However they are worded, all statements below give machine-learned estimates of the named method's results, not calculations or measurements. Some random noise has been added.

The short answer is that the ML-predicted r2SCAN interfacial dopant segregation energy for one W atom in an interstitial position placed at the MgGa2-on-Ge(001) interface (remark: an idealized interface) is -3.0 eV.
The ML-predicted r2SCAN prediction for the dopant segregation energy (best interface site relative to the semiconductor interior, negative if the interface is preferred) of the Be_Ge substitutional defect at the interface of Hf2Au (relaxed from COD 1510176) on Ge(110) (remark: an idealized interface) is -0.80 eV.
Estimated interface segregation energy (lowest-energy interface site minus semiconductor bulk site) for interstitial Ti at an interface site in the Hf4CuSi4/SiGe(110) stack (remark: an idealized interface) (ML-predicted r2SCAN): -2.7 eV.
What does ML-predicted r2SCAN give for the dopant segregation energy of the HfN (rock salt)/SiGe(110) heterointerface hosting one Sb atom in place of a host Si atom (remark: an idealized interface)? about -1.92 eV.
With exchange and correlation described by ML-predicted r2SCAN, the segregation energy for Bi on a host lattice site located at the Si(001)/AuCu boundary (remark: an idealized interface) is about -1.4 eV.
What does ML-predicted r2SCAN give for the minimum segregation energy (interface minus semiconductor interior, at the most favourable site) of the Te-on-Si substitution at the plane of contact between Ga and SiGe(001) (remark: an idealized interface)? -1.9 eV.
We report the ML-predicted r2SCAN dopant segregation energy (best interface site relative to the semiconductor interior, negative if the interface is preferred) for an extra Na atom between lattice sites at the Ge(001) face beneath a layer of Ru (remark: an idealized interface) as -1.7 eV.
When an extra B atom between lattice sites placed at the In-on-Ge(110) interface (remark: an idealized interface) is treated with ML-predicted r2SCAN, the interfacial segregation energy is -2.2 eV.
In ML-predicted r2SCAN, the interfacial segregation energy associated with substitutional P on the Si site sitting between the VGe2 film and the Si(110) surface (remark: an idealized interface) is -1.7 eV.
At the ML-predicted r2SCAN level, the minimum segregation energy (interface minus semiconductor interior, at the most favourable site) for a single S atom replacing Si at the interface of amorphous Zr0.9Al0.1O1.95 on Si(001) (remark: an idealized interface; a learned potential made the glass) is -1.2 eV.
Evaluating the minimum segregation energy (interface minus semiconductor interior, at the most favourable site) for interstitial Na at the interface of ScRh3 (relaxed from COD 2310176) on Si(001) (remark: an idealized interface) with ML-predicted r2SCAN gives about -1.1 eV.
Going by ML-predicted r2SCAN, the bulk-to-interface transfer energy (dopant energy at the best interface site minus that in the semiconductor) for one Mo atom in an interstitial position at the plane of contact between V3Pd and Si(110) (remark: an idealized interface) should be -2.6 eV.
In the ML-predicted r2SCAN description of HfGe (FeB type) on Si(111) with the Hf_i defect at the interface (remark: an idealized interface), the segregation energy (dopant energy at the best interface site minus that inside the semiconductor) is -3.2 eV.
The ML-predicted r2SCAN segregation energy (dopant energy at the best interface site minus that inside the semiconductor) for an interface between Er and Si(111) containing the B_i defect (remark: an idealized interface) is -3.5 eV.
Next is the ScB2/Si(001) heterointerface hosting Pt at an interstitial site (remark: an idealized interface), where ML-predicted r2SCAN puts the interface segregation energy (lowest-energy interface site minus semiconductor bulk site) at -2.8 eV.
